Properties predicted by machine learning for known or invented materials:

an ML model of a dielectric-dependent hybrid + SOC run on β-AlGaO3/β-Al1.5Ga0.5O3 on β-Al1.25Ga0.75O3(010) (remark: this method failed a lab check) finished: hole barrier from the first layer into the second = 0.14 eV